Machine-learning estimates, not calculations

Pb(001) on Bi2O3(−101) (bismite structure); ML-predicted r2SCAN+rVV10 (remark: this method failed a lab check: a work of adhesion's change between two substrates); work of separation 0.55 J/m²
P63/mmc Hf(0001) on P-31m Ta2N(11-2-1); ML-predicted r2SCAN+rVV10; work of separation 4.96 J/m²
ZrTe(11$\bar{2}$0)/Pt(111); ML-predicted r2SCAN+rVV10; work of separation 3.5 J/m²
P-3m1 La2O3(01-11) on R-3m Bi2GeTe4(0001); ML-predicted r2SCAN+rVV10; work of separation 0.41 J/m²
δ-NbN(100)/Ti$_{2}$GaN(10$\bar{1}$1); ML-predicted r2SCAN+rVV10; work of separation 2.1 J/m²
Ba$_{2}$ZrS$_{4}$(001)/AgSbF$_{6}$(100); ML-predicted r2SCAN+rVV10; work of separation 0.91 J/m²
Pt$_{3}$Si(110)/BaBr$_{2}$(001); ML-predicted r2SCAN+rVV10 (remark: this method failed a lab check: work of separation); work of separation 0.71 J/m²
Ir(001) on an O-terminated PtCoO$_{2}$(01$\bar{1}$1) substrate; ML-predicted r2SCAN+rVV10 (remark: this method has passed no lab check, and failed one on pairs that react); work of separation 2.9 J/m²
Pnma Ca2Ge(001) on Fddd RuAl2(001); ML-predicted r2SCAN+rVV10; work of separation 1.82 J/m²
Sc$_{5}$Si$_{3}$(10$\bar{1}$0)/PbSe(111); ML-predicted r2SCAN+rVV10 (remark: this method failed a lab check: work of separation); work of separation 2.17 J/m²
Fe(110)/TlSbTe$_{2}$(0001); ML-predicted r2SCAN+rVV10 (remark: this method failed a lab check: work of separation); work of separation 0.72 J/m²
Y$_{2}$Ti$_{2}$O$_{7}$(100)/RbI(100); ML-predicted r2SCAN+rVV10; work of separation 0.6 J/m²
P63/mmc NiSb(0001) on Pmn21 Cu2HgSiSe4(010); ML-predicted r2SCAN+rVV10 (remark: this method failed a lab check: work of separation); work of separation 1.81 J/m²
Sc$_{2}$C(01$\bar{1}$1)/Ga$_{2}$Te$_{5}$(101); ML-predicted r2SCAN+rVV10 (remark: this method failed a lab check: work of separation); work of separation 1.9 J/m²
ZrPtGe(101)/TiAl(001); ML-predicted r2SCAN+rVV10; work of separation 4.47 J/m²
Im-3m Nb(111) on Cmcm NbB(010); ML-predicted r2SCAN+rVV10; work of separation 4.64 J/m²
Hf$_{5}$Si$_{3}$(0001)/RbHoO$_{2}$(10$\bar{1}$4); ML-predicted r2SCAN+rVV10 (remark: this method failed a lab check: work of separation); work of separation 1.71 J/m²
ScPt$_{3}$(111)/Y$_{2}$C(0001); ML-predicted r2SCAN+rVV10; work of separation 3.69 J/m²
Pb(001) on a V-terminated V$_{3}$Si(111) substrate; ML-predicted r2SCAN+rVV10 (remark: this method has passed no lab check, and failed one on pairs that react); work of separation 2.27 J/m²
Al(111) on an YAlO$_{3}$(100) substrate; ML-predicted r2SCAN+rVV10 (remark: this method failed a lab check: a work of adhesion's change between two substrates); work of separation 1.15 J/m²
CoPt(001)/InS(010); ML-predicted r2SCAN+rVV10 (remark: this method failed a lab check: work of separation); work of separation 2.89 J/m²
La(111) on an OsB$_{2}$(210) substrate; ML-predicted r2SCAN+rVV10 (remark: this method has passed no lab check, and failed one on pairs that react); work of separation 3.2 J/m²
NiB(111)/NaCl(110); ML-predicted r2SCAN+rVV10 (remark: this method failed a lab check: work of separation); work of separation 0.44 J/m²
R-3m CuGaO2(01-12) on P4/nmm PrOBr(001); ML-predicted r2SCAN+rVV10; work of separation 0.38 J/m²
P63/mcm Sc5Si3(0001) on P63/mmc Os(0001); ML-predicted r2SCAN+rVV10; work of separation 4.26 J/m²
P63/mcm Ti5Si3(10-10) on Fm-3m Al(111); ML-predicted r2SCAN+rVV10; work of separation 3.63 J/m²
P-3m1 Ni2In3(10-10) on F-43m BN(111)B; ML-predicted r2SCAN+rVV10 (remark: this method failed a lab check: work of separation); work of separation 3.07 J/m²
Cs(100)/BaZrO$_{3}$(100); ML-predicted r2SCAN+rVV10 (remark: this method failed a lab check: work of separation); work of separation 0.53 J/m²
R-3 MnTiO3(0001) on P63mc CuI(0001)B; ML-predicted r2SCAN+rVV10; work of separation 0.47 J/m²
P63/mmc MoSe2(0001) on R-3m Ba3P2O8(0001); ML-predicted r2SCAN+rVV10; work of separation 0.3 J/m²
P63/mmc NbSe2(0001) on Fm-3m Cs2SnCl6(111); ML-predicted r2SCAN+rVV10 (remark: this method failed a lab check: work of separation); work of separation 0.27 J/m²
Be(0001) on a ReB$_{2}$(11$\bar{2}$0) substrate; ML-predicted r2SCAN+rVV10 (remark: this method has passed no lab check, and failed one on pairs that react); work of separation 4.33 J/m²